ML-r2SCAN+rVV10 predicts that amorphous C62H15Si10N13 at 1.987 g/cm³ (remark: a learned potential made the glass) has a formation energy of 0.11 eV atom⁻¹.
ML-r2SCAN+rVV10 gives amorphous Ge75Hf18Al7 oxide (remark: a learned potential made the glass) a formation energy of -2.15 eV atom⁻¹.